{"formula": "bismuth magnesium titanium oxide (Bi2MgTiO6)", "sg": "R3", "xc": "ML-r2SCAN meta-GGA", "remark": "without LO-TO splitting", "highest zone-center phonon frequency [cm-1]": 704}
{"formula": "CuBSeS", "sg": "Cc", "case": "point defect H_S, under the most favorable growth conditions for the defect", "xc": "ML-r2SCAN with HSE06 band edges", "remark": "further charges may be stable", "formation energy with Fermi level in mid gap [eV]": 1.61}
{"formula": "calcium molybdenum oxide (CaMoO4)", "sg": "C2/m", "xc": "ML-r2SCAN meta-GGA", "hole mass [m_e]": 10.2}
{"formula": "MoN on a 6H-SiC(000-1) substrate", "xc": "ML-r2SCAN with HSE06 band edges", "remark": "this method failed a lab check", "electron barrier [eV]": 1.35}